Neural-network predictions for real and hypothetical materials (not first-principles results):

ML-r2SCAN + SOC run on C18H22P2O4 [P-1] finished: r2SCAN gap with SOC = 3.91 eV